# Approximate values from a learned model for real and hypothetical materials (not calculations)

When tetragonal CoFeGa₂La in I-4m2 is calculated with ML-DFT-r2SCAN, the magnetisation μ0M is 0.001 T.